Estimates for ideal, clean interfaces

PtIn2(111) (Fm-3m)/CoGa3(111) (P4_2/mnm) by ML-r2SCAN+rVV10 → separation work 1.67 J/m^2
P6/mmm TiB2(0001) on I41/a BaAu2O4(110) by ML-r2SCAN+rVV10 (remark: this method failed a lab check: work of separation) → separation work 6.13 J/m^2
SmRh(110) (Pm-3m)/VN(100) (Fm-3m) by ML-r2SCAN+rVV10 → separation work 2.46 J/m^2
SrIn2O4(001) (Pnma)/SrY2O4(001) (Pnma) by ML-r2SCAN+rVV10 → separation work 2.51 J/m^2
ScB2(0001) (P6/mmm)/Li(110) (Im-3m) by ML-r2SCAN+rVV10 → separation work 4.05 J/m^2
P6/mmm NdGa2(10-12) on Cmcm ZrSi2(001) by ML-r2SCAN+rVV10 → separation work 2.1 J/m^2
Ga(010)/S-terminated 211 MAX-type Ti2SC(0001) by ML-r2SCAN+rVV10 (remark: this method has passed no lab check, and failed one on pairs that react) → ideal work of separation (W_sep) 1.42 J/m^2
ZrN(100) (Fm-3m)/LaAlO3(100) (Pm-3m) by ML-r2SCAN+rVV10 (remark: this method failed a lab check: work of separation) → separation work 1.68 J/m^2
Nb5Se4(100) (I4/m)/Sr2NBr(0001) (R-3m) by ML-r2SCAN+rVV10 (remark: this method failed a lab check: work of separation) → separation work 0.63 J/m^2
P-3m1 ZrTe2(0001) on C2/m TaAs2(10-1) by ML-r2SCAN+rVV10 → separation work 0.33 J/m^2
Ca3PN(100) (Pm-3m)/BaF2(110) (Fm-3m) by ML-r2SCAN+rVV10 → separation work 0.86 J/m^2
Ti5Si3(10-10) (P6_3/mcm)/K2S3(100) (Cmc2_1) by ML-r2SCAN+rVV10 (remark: this method failed a lab check: work of separation) → separation work 3.05 J/m^2
C2/m Nb2Se(001) on P42/mnm RuO2(101) by ML-r2SCAN+rVV10 → separation work 2.13 J/m^2
V(110)/tungsten carbide-type MoC(10−10) by ML-r2SCAN+rVV10 (remark: this method has passed no lab check, and failed one on pairs that react) → ideal work of separation (W_sep) 6.78 J/m^2
Li(110) (Im-3m)/YCu5(0001) (P6/mmm) by ML-r2SCAN+rVV10 → separation work 2.06 J/m^2
NaErS2(10-14) (R-3m)/LiH(100) (Fm-3m) by ML-r2SCAN+rVV10 → separation work 0.5 J/m^2